# Output of a DFT surrogate for materials that may not exist (not simulated directly)

Task: estimate the ML-r2SCAN meta-GGA result for the (0001) surface of trigonal Ga2Ca2SeS4 (P-3m1, #164) (from the bulk band edges).
Answer: conduction band minimum below the vacuum level 4.59 eV

Task: estimate the ML-r2SCAN meta-GGA result for cubic GaMnMg6 (Pm-3, #200).
Answer: ε2^inter(3 eV) 8.7

Q: What does ML-r2SCAN meta-GGA give for monoclinic Ni2CuHf3Y8Ge8 (C2, #5)?
A: The hyperbolic bandwidth is 0.000 eV.

Q: What does ML-r2SCAN meta-GGA give for rhombohedral Pd2CdBeO6 (R3, #146)?
A: The infrared intensity IIR of the strongest IR-active phonon is 2315 km/mol.

Q: What does ML-r2SCAN + SOC give for rhombohedral Pb3Sb4O9 (R3, #146)?
A: The spin-splitting strength α in the conduction band is 0.3626 eV Å.

Task: estimate the ML-r2SCAN meta-GGA result for tetragonal Zn4Ir5Si (P4/mmm, #123).
Answer: resistivity–mean free path product (ρλ) 11.1 ×10⁻¹⁶ Ω m²

Q: What does ML-r2SCAN+rVV10 give for triclinic Ag12Cd4Ba3Cs4Te15 (P-1, #2)?
A: The m*h,∥c is 1.42 mₑ.

Q: What does ML-r2SCAN meta-GGA give for orthorhombic Ga2TlNa4KO6 (Cmme, #67)?
A: The m*h,∥c is 5.3 mₑ.

Q: What does ML-r2SCAN+rVV10 give for triclinic C8H11Cl2NTeZr (P-1, #2)?
A: The predicted min. direct gap (incl. SOC) is 2.42 eV.

Q: What does ML-HSE06 hybrid DFT give for monoclinic Ca2C3 (C2/m, #12)?
A: The predicted SOC-corrected band gap is 1.79 eV.

Q: What does ML-r2SCAN+rVV10 give for tetragonal Mn2BiGeTe4 (I-42m, #121)?
A: The B/G is 4.36.

Task: estimate the ML-r2SCAN meta-GGA result for cubic Ga2IrNi (Fm-3m, #225).
Answer: average interband ε₂ between 800 and 2500 nm 23.7